Neural-network predictions for materials that may not exist (not simulated directly)

[ML-r²SCAN+rVV10] triclinic PbTcS4F in P-1: electron effective mass = 1.4 m0
[ML-r²SCAN+rVV10] monoclinic C14H8V2O2 in P2_1/c: electron effective mass = 7 m0